Surrogate-model predictions

## non-crystalline Si₁₆Se₆Te₇₈
an ML model of a learned potential results
dens.: 4.97 g cm⁻³

## amorphous Si12Ga6Se82
an ML model of a learned potential results
dens.: 3.81 g cm⁻³

## amorphous Si24Ga6Te70
an ML model of a learned potential results
dens.: 4.53 g cm⁻³

## non-crystalline Sb₁₃Te₆₅S₂₂
an ML model of a learned potential results
dens.: 5.33 g cm⁻³

## non-crystalline 67.9SiO₂–23.5Al₂O₃–8.6MgO (mol%)
an ML model of a learned potential results
dens.: 2.43 g cm⁻³

## amorphous Ta76Si24 oxide
an ML model of a learned potential results
dens.: 5.49 g cm⁻³

## non-crystalline 77B₂O₃–23Sc₂O₃ (mol%)
an ML model of a learned potential results
dens.: 2.58 g cm⁻³

## amorphous Si82La10Al8 oxide
an ML model of a learned potential results
dens.: 2.62 g cm⁻³

## a-Si23.1Al16.7O37.9N22.3
an ML model of a learned potential results
dens.: 2.77 g cm⁻³

## amorphous Mg62Ge38 oxynitride with 36% N
an ML model of a learned potential results
dens.: 3.44 g cm⁻³

## non-crystalline Sb₉Se₉₁
an ML model of a learned potential results
dens.: 4.35 g cm⁻³

## non-crystalline Ga₈Sb₁₄Se₆₉S₉
an ML model of a learned potential results
dens.: 4.51 g cm⁻³

## amorphous As59La41 oxide
an ML model of a learned potential results
dens.: 4.84 g cm⁻³

## non-crystalline Si₀.₈₂Ti₀.₁₈O₁.₃₅₇N₀.₄₂₉
an ML model of a learned potential results
dens.: 2.63 g cm⁻³

## amorphous Sb63Ta22La15 oxynitride with 36% N
an ML model of a learned potential results
dens.: 6.00 g cm⁻³

## non-crystalline Ta₀.₈₃Y₀.₁₇O₁.₁₆₅N₀.₇₇₇
an ML model of a learned potential results
dens.: 6.09 g cm⁻³

## non-crystalline Ge₂₂Si₂₀As₈Te₄₃Se₇
an ML model of a learned potential results
dens.: 4.59 g cm⁻³

## non-crystalline Ga₆Ge₈Te₆₂Se₂₄
an ML model of a learned potential results
dens.: 5.22 g cm⁻³

## non-crystalline 51.9SrO–22.2SiO₂–20.1MgO–5.8La₂O₃ (mol%)
an ML model of a learned potential results
dens.: 4.16 g cm⁻³

## non-crystalline Si₅₈Ge₄Se₂₀S₁₈
an ML model of a learned potential results
dens.: 3.01 g cm⁻³

## amorphous Si65Mg29Al6 oxide
an ML model of a learned potential results
dens.: 2.43 g cm⁻³

## non-crystalline Si₀.₆₃Ta₀.₂₁Y₀.₁₆O₁.₀₇₇N₀.₆₃₂
an ML model of a learned potential results
dens.: 4.41 g cm⁻³

## non-crystalline Ga₃₇Si₂₉Se₃₄
an ML model of a learned potential results
dens.: 4.26 g cm⁻³

## amorphous Sr58Si37Ta5 oxynitride with 32% N
an ML model of a learned potential results
dens.: 4.18 g cm⁻³